These calculated values have been blurred a little, so none is exact

approximate HSE06 predicts that a single H interstitial immediately neighbouring La on the Hf sublattice in HfZrO4 [Pc] (an ordered alloy) has a CBM-referenced depth of ε(0/-2) of 1.37 eV.